A fitted model's guesses for known or invented materials (not first-principles results).

With ML-HSE06 hybrid DFT, we obtain for a Ti self-interstitial in tetragonal Ti₃Ba₄O₁₀ [I4/mmm, #139] (remark: further charges may be stable) a trap level E_t − E_v (0/+1) of 3.38 eV.